Please note that all values here are machine-learned estimates of the indicated method's results, not actual calculations or measurements. Some random noise has been added.

Going by surrogate r²SCAN+rVV10, the work of separation (relaxed, with the impurity staying on whichever surface gives the lower energy) for the Au(001)-on-RuSi(110) interface carrying a sheet density of 9.8e14 S atoms per cm² (remark: this method has passed no lab check, and failed one on pairs that react) should be 0.7 J/m^2.
Here the E$_{bind}$ for neutral defects (isolated defects minus complex) for the $\mathrm{P_{La}}$-$\mathrm{S_{O}}$ associate in rhombohedral lanthanum aluminate is given by surrogate hybrid DFT (HSE06) as 0.6 eV.
The surrogate r²SCAN+rVV10 number for the interfacial work of separation (both surfaces relaxed, impurity retained by the one that binds it more strongly) of the Ta(110)/YOF(0001) interface with H at an areal density of 8.1 nm^-2 (remark: this method failed a lab check: a work of adhesion's change between two substrates) is 0.4 J/m^2.
Going by surrogate DFT (r2SCAN), the dopant segregation energy (best interface site relative to the semiconductor interior, negative if the interface is preferred) for the NbO/Si(111) interface with S occupying one Si site (remark: an idealized interface) should be about -3.7 eV.
For the In(101)/TiO2-terminated SrTiO3(001) stack with 9.2e14 F atoms per square centimetre between the layers (remark: not checked against measurements), the relaxed work of separation (impurity left on the energetically preferred surface) at the surrogate DFT (r2SCAN) level of theory is 1.1 J/m^2.
Property: binding energy (isolated defects minus complex) for neutral pair from neutral constituents; system: the Mo_Sn–P_Sn center in tetragonal SnO; surrogate hybrid DFT (HSE06) value: 0.28 eV.
The surrogate DFT (r2SCAN) functional places the relaxed separation work (lower of the values for leaving the impurity on the film or on the substrate) for Zr-terminated Zr2SnC(0001) covered first with 8.7 atoms/nm² of N and then with Tl(0001) (remark: not checked against measurements) at about 0.30 J/m^2.
For the binding energy (positive if they attract) (between neutral defects) for the Hf-Sb pair (Hf_Ge–Sb_Ge) in zinc-blende GeSi (alloy in an ordered configuration), the surrogate hybrid DFT (HSE06) value is 0.7 eV.
The surrogate hybrid DFT (HSE06) number for the binding energy (neutral pair from neutral constituents, positive means attraction) of Sc on In's site next to Sc on In's site in zinc-blende InP (F-43m) is about 0.4 eV.
Surrogate hybrid DFT (HSE06) | Bi on Ti's site next to interstitial Li in rutile TiO2 (P42/mnm) | binding energy E$_b$ for neutral defects (energy released on pairing) | 0.55 eV
Modelling an interstitial Pt atom at the plane of contact between Ga and Si(111) (remark: an idealized interface) with surrogate DFT (r2SCAN), one finds that the segregation energy (negative when the best interface site is more stable than a site inside the semiconductor) is -2.7 eV.
For a system consisting of a substitutional rhenium impurity at the aluminum site adjacent to niobium in an interstitial position in θ-Al<sub>2</sub>O<sub>3</sub>, the surrogate hybrid DFT (HSE06) binding energy (positive if they attract) (between neutral defects) is 3.6 eV.
As for a single C interstitial attached to the vacancy-centred BV cluster in diamond-cubic Ge, the trapping energy (energy released when the neutral cluster binds one more neutral interstitial) with surrogate hybrid DFT (HSE06) comes out at 4.68 eV.
Surrogate hybrid DFT (HSE06) predicts the interstitial-to-cluster binding energy for a vacancy whose nearest neighbours include four N in diamond cubic silicon (Fd-3m) after capturing a single vanadium interstitial (remark: all defects neutral) to be about 0.07 eV.
With the surrogate hybrid DFT (HSE06) functional, the binding energy E_b (positive means attraction) for neutral defects for a defect pair of an interstitial silver atom and a substitutional nitrogen impurity at the germanium site (Ag_i–N_Ge) in zinc-blende SiGe (long-range-ordered alloy) works out to 1.1 eV.
In this work, the E_bind for neutral pair from neutral constituents (> 0 is attractive) for a complex of Sb at the Ge position and S at the Si position (Sb_Ge–S_Si) in zinc-blende SiGe (F-43m, an ordered alloy) at the surrogate hybrid DFT (HSE06) level is 1.2 eV.
The binding energy (positive if they attract) (between neutral defects) obtained with surrogate hybrid DFT (HSE06) for platinum at the lanthanum position adjacent to interstitial manganese (Pt_{La}–Mnᵢ) in rhombohedral perovskite LaAlO₃ is 3.4 eV.
What does surrogate DFT (r2SCAN) give for the interfacial work of separation of Cd(0001) on RhSi(001) with C at a dose of 2.7e14 cm^-2 where the two meet (remark: not checked against measurements)? 1.35 J/m^2.
